Surrogate-model predictions

| Compound | Space group | System | Functional | Remark | Result |
|---|---|---|---|---|---|
| 4H-SiC | P63mc | In on Si's site next to a vacancy of C | ML-HSE06 | - | binding energy of the complex (neutral defects, energy cost of separating the pair) 3.74 eV |
| α-Al<sub>2</sub>O<sub>3</sub> | - | Ni dopant on an Al site paired with a Zn dopant on an Al site | ML-estimated HSE06 | - | binding energy of the complex (Fermi level at the valence band maximum, energy cost of separating the pair) -0.22 eV |
| wurtzite GaN | P63mc | Li on Ga's site next to interstitial N | ML-HSE06 | shallow levels aren't counted | (0/+) defect level above the top of the valence band 1.39 eV |
| monoclinic ZrO<sub>2</sub> | - | Al dopant on a Zr site paired with an In dopant on a Zr site | ML-predicted HSE06 | - | binding energy of the complex (Fermi level at the host's own trapped hole's level, energy cost of separating the pair) 1.22 eV |